Q: What does ML-HSE06 give for Y$_{8}$Ga$_{7}$RuO$_{24}$ in P$\bar{1}$?
A: The heat of formation is -2.8 eV atom⁻¹.

Q: What does ML-HSE06 give for CsScSi4Te10 in I-4?
A: The predicted bandgap energy is 2.3 eV.

Task: estimate the ML-r2SCAN+rVV10 result for KSmS$_{2}$ (0001) (R$\bar{3}$m)/CdZnTe$_{2}$ (001) (P$\bar{4}$m2) [zincblende (100)] (remark: this method failed a lab check).
Answer: interfacial work of separation 0.5 J/m2

Q: What does ML-r2SCAN give for crystalline NbAlN$_{2}$ in contact with HfO$_{2}$ (remark: a learned potential made the glass; this method failed a lab check)?
A: The effective work function of the metal on the dielectric is 3.9 eV.

Q: What does ML-r2SCAN give for EuPd2Al3 in P6/mmm?
A: The unscreened plasma frequency is 4.1 eV.

Q: What does ML-r2SCAN+U+rVV10 give for CoGe$_{2}$F$_{6}$ in C2/c?
A: The heat of formation is -2.2 eV atom⁻¹.

Task: estimate the ML-r2SCAN+rVV10 with HSE06 band edges result for ZrTe$_{3}$ (10$\bar{1}$) (P2$_{1}$/m) on a SiO$_{2}$ (100) (P4$_{3}$2$_{1}$2) substrate (remark: this method failed a lab check).
Answer: electron barrier height 3.5 eV

Q: What does an ML model of a dielectric-dependent hybrid + spin-orbit coupling give for the junction between K$_{0.5}$Na$_{0.5}$NbO$_{3}$ and AgNbO$_{3}$, (001) orientation, at the in-plane lattice constant of SrHf$_{0.25}$Ti$_{0.75}$O$_{3}$ (remark: this method failed a lab check)?
A: The conduction band step from K$_{0.5}$Na$_{0.5}$NbO$_{3}$ to AgNbO$_{3}$ is -0.1 eV.

Task: estimate the ML-r2SCAN result for KAl$_{2}$SbO$_{6}$(201) surface in C2/m.
Answer: specific surface energy 0.9 J/m2

Task: estimate the ML-HSE06 result for Au on Ti's site in SrTiN2 in P4/nmm (remark: further charges may be stable).
Answer: (0/1+) CTL above the VBM 0.7 eV

Q: What does ML-r2SCAN give for amorphous aluminum tantalum magnesium oxide (Ta/(Al+Ta+Mg) = 0.34, Mg/(Al+Ta+Mg) = 0.23) (remark: a learned potential made the glass)?
A: The predicted energy gap including band tails is 3.9 eV.

Task: estimate the ML-r2SCAN+rVV10 result for CsAgS(201) surface in P4/nmm.
Answer: specific surface energy 0.3 J/m2